Machine-learning estimates, not calculations

hexagonal Pd2Ge(11-21)/tetragonal MnF2(101) interface
functional: ML-r²SCAN+rVV10
remark: this method failed a lab check: work of separation
work of separation (WoS): 0.7 J/m2